formula, method, remark, interface separation energy [J m⁻²]
"orthorhombic RuAs2(010) on top of cubic Cu3NbSe4(110), coincidence cell 2", ML-r²SCAN+rVV10, this method failed a lab check, 0.85
cubic Nb3Sn(110) on top of tetragonal CuGaSe2(110), ML-r²SCAN+rVV10, this method failed a lab check, 3.14
"W(100) (Im-3m) on top of cubic ZnGa2O4(100), coincidence cell 4", ML-r²SCAN+rVV10, this method failed a lab check, 3.78
cubic ScAs(100) on top of cubic MnSe(100), ML-r²SCAN+rVV10, this method failed a lab check, 1.14
tetragonal MgF2(100) on top of orthorhombic ZrSi(010), ML-r²SCAN+rVV10, this method failed a lab check, 0.72
"orthorhombic RuAl2(111) on top of cubic InSb(100), coincidence cell 2", ML-r²SCAN+rVV10, this method failed a lab check, 1.76
tetragonal NbPd3(001) on top of orthorhombic ZrO2(110), ML-r²SCAN+rVV10, this method failed a lab check, 2.42
hexagonal Si3N4(10-10) on top of hexagonal Be(0001), ML-r²SCAN+rVV10, this method failed a lab check, 2.41
cubic Nb3Te(111) on top of hexagonal Ta2GaC(0001), ML-r²SCAN+rVV10, this method failed a lab check, 4.26
cubic LaPd3(100) on top of trigonal SrZn2As2(10-11), ML-r²SCAN+rVV10, this method failed a lab check, 1.87
hexagonal WSe2(0001) on top of tetragonal TlInTe2(110), ML-r²SCAN+rVV10, this method failed a lab check, 0.25
cubic SiGe(110) on top of orthorhombic CaBr2(010), ML-r²SCAN+rVV10, this method failed a lab check, 0.47
cubic PaAs(100) on top of trigonal SrMg2N2(10-11), ML-r²SCAN+rVV10, this method failed a lab check, 1.02
"hexagonal YSi2(11-20) on top of orthorhombic NiGe(001), coincidence cell 3", ML-r²SCAN+rVV10, this method failed a lab check, 1.93
"orthorhombic Y3TaO7(100) on top of cubic Cu(110), coincidence cell 4", ML-r²SCAN+rVV10, this method failed a lab check, 1.42
"rhombohedral NaHF2(01-12) on top of hexagonal Ti(0001), coincidence cell 4", ML-r²SCAN+rVV10, this method failed a lab check, 1.43